Estimates for ideal, clean interfaces

Compound	Method	Remark	Interfacial work of separation [J m-2]
ScPt₃(100)/MgAl₂C₂(0001)	ML-predicted r2SCAN+rVV10	this method failed a lab check: work of separation	3.2